Estimated by a model fitted to DFT

## diamond (C), substitutional As impurity neighboring a substitutional Au impurity
ML-predicted hybrid DFT (HSE06) results
remark: shallow levels aren't counted
(−2/−1) charge transition level below the CBM: 0.75 eV

## 4H-SiC, Pd atom occupying a Si lattice site neighboring a S atom occupying a C lattice site
ML-estimated hybrid DFT (HSE06) results
remark: shallow levels aren't counted
donor ionization energy (0/+1): 1.86 eV

## AlN, Hf atom occupying an Al lattice site neighboring an interstitial vanadium atom
ML-estimated hybrid DFT (HSE06) results
remark: shallow levels aren't counted
(+1/+2) charge transition level below the CBM: 2.28 eV

## monoclinic HfO2 (space group P21/c), Ba atom occupying a Hf lattice site neighboring an interstitial Fe atom
surrogate hybrid DFT (HSE06) results
remark: shallow levels aren't counted
(−1/0) charge transition level below the CBM: 2.74 eV

## GaAs, B atom occupying a Ga lattice site neighboring a Ta atom occupying a Ga lattice site
estimated hybrid DFT (HSE06) results
remark: shallow levels aren't counted
(+1/+2) charge transition level below the CBM: 0.78 eV

## cubic Y2O3, Cl atom occupying an O lattice site neighboring a Ti atom occupying an Y lattice site
ML-estimated hybrid DFT (HSE06) results
remark: shallow levels aren't counted
(−2/−1) charge transition level below the CBM: 0.1 eV

## h-BN, N antisite on the B site neighboring a P atom occupying a N lattice site
surrogate hybrid DFT (HSE06) results
remark: shallow levels aren't counted
(+1/+2) charge transition level below the CBM: 4.91 eV

## Si, substitutional Ge impurity neighboring a substitutional Pd impurity
estimated hybrid DFT (HSE06) results
remark: shallow levels aren't counted
(−1/0) charge transition level below the CBM: 0.2 eV

## zinc-blende GaP (space group F-43m), Nb on Ga's site next to Re on Ga's site
ML-predicted hybrid DFT (HSE06) results
remark: shallow levels aren't counted
donor ionization energy (0/+1): 1.15 eV

## sapphire (Al2O3), Ca atom occupying an Al lattice site neighboring a W atom occupying an Al lattice site
ML-hybrid DFT (HSE06) results
remark: shallow levels aren't counted
(+1/+2) charge transition level below the CBM: 5.16 eV

## HfSiO4 (space group I41/amd), B atom occupying a Si lattice site neighboring a Mn atom occupying a Si lattice site
ML-predicted hybrid DFT (HSE06) results
remark: shallow levels aren't counted
donor ionization energy (0/+1): 6.1 eV

## alpha-quartz SiO2 (space group P3221), C on O's site next to Nb on Si's site
estimated hybrid DFT (HSE06) results
remark: shallow levels aren't counted
(+3/+4) charge transition level below the CBM: 7.7 eV

## MgO, Nb atom occupying a Mg lattice site neighboring an interstitial Fe atom
ML-estimated hybrid DFT (HSE06) results
remark: shallow levels aren't counted
donor ionization energy (0/+1): 1.29 eV

## monoclinic ZrO2 (space group P21/c), Lu on Zr's site next to Ti on Zr's site
surrogate hybrid DFT (HSE06) results
remark: shallow levels aren't counted
donor ionization energy (0/+1): 4.77 eV

## argutite (GeO2), As atom occupying a Ge lattice site neighboring a Mg atom occupying a Ge lattice site
ML-predicted hybrid DFT (HSE06) results
remark: shallow levels aren't counted
(−1/0) charge transition level below the CBM: 2.89 eV

## rutile SnO2 (space group P42/mnm), Cu atom occupying a Sn lattice site neighboring a Mn atom occupying a Sn lattice site
ML-predicted hybrid DFT (HSE06) results
remark: shallow levels aren't counted
(+1/+2) charge transition level below the CBM: 2.62 eV